Machine-learning estimates, not calculations

compound; method; remark; work of separation [J/m²]
cubic YZn (110)/inverse perovskite Ti3InN (100) interface; estimated r2SCAN+rVV10; -; 2.4
Ag (001)/wolframite-type MgWO4 (−111); estimated r2SCAN+rVV10; this method failed a lab check: a work of adhesion's change between two substrates; 0.6
hexagonal TaB2 (10-11)/orthorhombic YAlO3 (001) interface; estimated r2SCAN+rVV10; this method failed a lab check: work of separation; 1.6
cubic RhSi (100)/cubic Ca3SnO (100) interface; estimated r2SCAN+rVV10; this method failed a lab check: work of separation; 1.5
cubic PtAl (110)/cubic LaS (100) interface; estimated r2SCAN+rVV10; -; 2
face-centered cubic Pd (111)/tetragonal BaO2 (001) interface; estimated r2SCAN+rVV10; this method failed a lab check: work of separation; 0.9
body-centered cubic W (100)/monoclinic CuAl (10-1) interface; estimated r2SCAN+rVV10; -; 4.4
chalcopyrite MgGeP2 (101)/tetragonal AgGaSe2 (101) interface; estimated r2SCAN+rVV10; -; 1.1
Pm-3m Cu3Au(100) on Fm-3m ZrB12(100); estimated r2SCAN+rVV10; -; 3.7
Y (0001)/rhombohedral MoB2-type MoB2 (10−14); estimated r2SCAN+rVV10; this method has passed no lab check, and failed one on pairs that react; 3.6
3C-Ag (111)/tetragonal MoO2 (001) interface; estimated r2SCAN+rVV10; -; 1.3
P6/mmm TiB2(0001) on P-31c Ti3O(10-10); estimated r2SCAN+rVV10; -; 5.1
CsCl-type TbMg (100)/hexagonal LaZn5 (0001) interface; estimated r2SCAN+rVV10; -; 2.6
tetragonal CuGaSe2 (101)/γ-KNO3 (11-20) interface; estimated r2SCAN+rVV10; -; 0.3
bct In (001)/orthorhombic TiGe2 (010) interface; estimated r2SCAN+rVV10; -; 1.5
hexagonal NiAs (10-11)/matlockite-type PbBrF (001) interface; estimated r2SCAN+rVV10; this method failed a lab check: work of separation; 0.6